Estimated by a model fitted to DFT

ML-estimated HSE06 run on HfO2 [Pca21], complex formed by a substitutional silver impurity at the hafnium site and a substitutional bromine impurity at the oxygen site (remark: shallow levels aren't counted) finished: E_c − ε(3+/2+) = 5.4 eV
ML-HSE06 run on β-Ga2O3 [C2/m], In on Ga's site next to interstitial F (remark: shallow levels aren't counted) finished: E_c − ε(+/0) = 3.7 eV
surrogate HSE06 run on alpha-quartz SiO2 [P3221], complex formed by a substitutional nitrogen impurity at the oxygen site and a substitutional yttrium impurity at the silicon site (remark: shallow levels aren't counted) finished: E_c − ε(+/0) = 5.79 eV
ML-predicted HSE06 run on wurtzite AlN [P63mc], complex formed by a substitutional zinc impurity at the aluminum site and a substitutional zinc impurity at the aluminum site (remark: shallow levels aren't counted) finished: E_c − ε(+/0) = 5.45 eV
surrogate HSE06 run on MgO [Fm-3m], complex formed by a substitutional phosphorus impurity at the oxygen site and a vacancy on the magnesium sublattice (remark: shallow levels aren't counted) finished: E_c − ε(3+/+) = 5.07 eV
estimated HSE06 run on HfZrO4 [Pc], Ga on Zr's site next to interstitial Li, an ordered alloy (remark: shallow levels aren't counted) finished: E_c − ε(+/0) = 4.95 eV
ML-estimated HSE06 run on alpha-Al2O3 [R-3c], Mo on Al's site next to interstitial F (remark: shallow levels aren't counted) finished: E_c − ε(3+/2+) = 7.87 eV
estimated HSE06 run on wurtzite GaN [P63mc], interstitial N next to interstitial Ni (remark: shallow levels aren't counted) finished: E_c − ε(+/0) = 1.26 eV
surrogate HSE06 run on monoclinic ZrO2 [P21/c], complex formed by a substitutional iron impurity at the zirconium site and a substitutional indium impurity at the zirconium site (remark: shallow levels aren't counted) finished: E_c − ε(2+/+) = 4.97 eV
estimated HSE06 run on alpha-quartz GeO2 [P3121], complex formed by a substitutional strontium impurity at the germanium site and a substitutional yttrium impurity at the germanium site (remark: shallow levels aren't counted) finished: E_c − ε(2-/3-) = 1.61 eV
ML-predicted HSE06 run on 4H-SiC, complex formed by a substitutional scandium impurity at the silicon site and an oxygen interstitial defect (remark: shallow levels aren't counted) finished: E_c − ε(+/0) = 2.6 eV